Estimates, from a fitted model

Columns: ML-estimated highest phonon frequency [cm-1]; ML-estimated rigidity [gigapascals]
Rb2Pd0.9Pt0.1C2: 1919 14
YbO6: 1338 14
LaGa3B4O12: 1346 60
TmNiO2: 599 52
HSrBrO: 2593 14
NdFeO0.6S2.4 (Pnma, no. 62): 465 37
NdGa2Si2: 355 42
Ba2Zr7O16 (R-3, no. 148): 782 80